# Approximate values from a learned model for possibly hypothetical materials (not simulated directly)

Calculations on radium telluride [P2/c] with ML-r2SCAN+rVV10 yield a mean lattice thermal conductivity with one isotope of each element at 300 K by the Boltzmann equation in r2SCAN of 3.8 W/(m K).
Calculations on Mg2As2PS [P213] (at 300 K) with ML-r²SCAN yield an isotopically pure lattice thermal conductivity of 4.3 W/(m K).
With ML-r²SCAN, we obtain for Bi2 O6 Te1 [P2$_{1}$2$_{1}$2$_{1}$] (absolute temperature 300 K) an isotopically pure lattice thermal conductivity of 1.93 W/(m K).
With ML-r2SCAN+rVV10, we obtain for Cs2 P2 S6 [P2$_{1}$/c] (absolute temperature 300 K) an isotopically pure lattice thermal conductivity of 0.56 W/(m K).
Calculations on the lithium vanadium oxide Li$_{7}$V$_{5}$O$_{12}$ [Imm2] (absolute temperature 300 K) with ML-r2SCAN+U yield an isotopically pure lattice thermal conductivity of 8.4 W/(m K).
With ML-r2SCAN+rVV10, we obtain for Cs2HgVS4 [Fddd] (at 300 K) an isotopically pure lattice thermal conductivity of 0.49 W/(m K).
Calculations on Cu2 Se2 Si1 Te2 Zn1 [Fmm2] with ML-r2SCAN+rVV10 yield a mean lattice thermal conductivity with one isotope of each element at 300 K by the Boltzmann equation in r2SCAN of 5.9 W/(m K).
Calculations on RbHf2I7 [P2/c] (at 300 K) with ML-r2SCAN+U+rVV10 yield an isotopically pure lattice thermal conductivity of 0.38 W/(m K).